Formula & Space group & System & Method & Valence band maximum below the vacuum level [eV] \\
\hline
monoclinic Fr$_2$SnTe$_4$ & C2/m & (11$\bar{1}$) facet & ML-r2SCAN+rVV10 & 4.3 \\
monoclinic CaCdO$_4$ & P2$_1$/c & (010) facet & ML-r2SCAN+rVV10 & 4.9 \\